Estimates, from a fitted model

# ML-estimated lattice contribution to the thermal conductivity [W/(m K)]; ML-estimated bulk modulus [GPa]; ML-estimated enthalpy of formation from the elements [eV/at.]; ML-estimated hardness [GPa]; ML-estimated Debye θ [K]
LaCs4Sb12 is 0.471, 19.5, -0.45, 1.52, 145
Se0.96S0.04 is 1.31, 14.6, 0.03, 0.55, 149
RbMgAs is 2.64, 28.1, -0.79, 2.22, 254
ZrCo0.88Ir0.12Sb is 9.9, 139, -0.82, 8.0, 377
Ca4FeSb2 is 1.72, 44.6, -0.80, 3.11, 259
YAgAs2 is 2.87, 85, -0.82, 2.71, 280
K2InP2 is 1.31, 25.4, -0.52, 1.97, 223